# Approximate values from a learned model for possibly hypothetical materials (not calculations)

With ML-r2SCAN, we obtain for triclinic Mn$_{6}$In$_{29}$ in P$\bar{1}$ a size of the spin polarisation at Fermi level of 0.6 %. Calculations on Sr4PbTe5 in I4/m with ML-r²SCAN+rVV10 yield a cohesive energy of 4.07 eV/atom. Calculations on Hf2Ti3Sb3Se in R3m with ML-r2SCAN yield an interband ε2 (1.5 eV) of 23.8. Calculations on Sr2Pt3Ba in R-3m with ML-r2SCAN yield a least unscreened plasma energy over polarisations of 3.22 eV. With ML-r2SCAN, we obtain for hexagonal La$_{3}$Si$_{5}$ in P$\bar{6}$2m a reflectance (dip in reflectance) of 46.4 %. With ML-r²SCAN with HSE06's shift, we obtain for a-In–Ge–Zn–Al–O (25 at.% In, 7.8 at.% Ge, 3.5 at.% Zn, 2.7 at.% Al and 60.9 at.% O) (remark: a learned potential made the glass; this method failed a lab check) a refractive index at 633 nm of 2.014. Calculations on Ti3AuO in Cmcm with ML-r2SCAN yield a resistivity times mean free path along best axis of 12.2 ×10⁻¹⁶ Ω m². Calculations on Sr2Au6TcSi in C2/m with ML-r2SCAN yield a mean interband ε2 from 800 to 2500 nm of 35.1. With ML-r²SCAN+rVV10 with HSE06 band edges, we obtain for Pm$\bar{3}$m Ti$_{3}$AlN(110) on a F$\bar{4}$3m Li$_{2}$AgSb(110) substrate (remark: this method failed a lab check) a hole barrier of -0.12 eV. Calculations on KMg2Te2I in P6222 with ML-r²SCAN+rVV10 yield an isochoric specific heat at 298 K of 0.305 J/(g K). With ML-r2SCAN, we obtain for orthorhombic Y$_{2}$AgO in Cmcm an elastic constant (C33) of 162 GPa. With ML-r²SCAN+U, we obtain for orthorhombic Bi$_{2}$MnRuO$_{8}$ in Cmmm a hydrostatic bulk modulus of 160 GPa.